Estimates from a network trained on simulations for possibly hypothetical materials:

Calculations on non-crystalline Ni$_{83}$Si$_{12}$N$_5$ (ρ = 3.354 g/cm³) with ML-r2SCAN+rVV10 (remark: a learned potential made the glass) yield a formation energy of 0.23 eV per atom.
Calculations on a (0 0 1)-oriented surface of NiAu$_2$O$_4$ (#141) with ML-r2SCAN+U+rVV10 yield an IP of 6.60 eV.
With ML-r²SCAN, we obtain for the (11-1) surface of BaZr5O11 (P21/c) a surface formation energy of 0.94 J/m^2.
With ML-r²SCAN, we obtain for CaBe2N2 (I4/mcm) a directionally averaged lattice thermal conductivity κ$_l$ at room temperature for a monoisotopic composition (Peierls–Boltzmann equation, r2SCAN) of 15.7 W/(m·K).